According to ML-r2SCAN+rVV10, ordered SrTe₀.₅Se₂.₅ [P2₁2₁2] has an E_form of -1.17 eV/atom.

At the ML-r2SCAN+rVV10 level, radium carbonate [Pmmn] shows an E_form of -2.41 eV/atom.

According to ML-DFT (r2SCAN), In₈MoAs₇F₄₈ [P1̄] has an E_form of -2.38 eV/atom.

At the ML-r2SCAN+rVV10 level, BaRaSrIn2Sb4 [P4/nmm] shows an E_form of -0.89 eV/atom.